Surrogate-model predictions

monoclinic hafnium dioxide (P2_1/c, monoclinic), Hf-site Sc neighboring Hf-site Mo by ML-HSE06 -> complex binding energy (> 0 is attractive) for Mo_Hf^{1-} + Sc_Hf^{1-} ⇌ (Mo_Hf–Sc_Hf)^{2-} -0.19 eV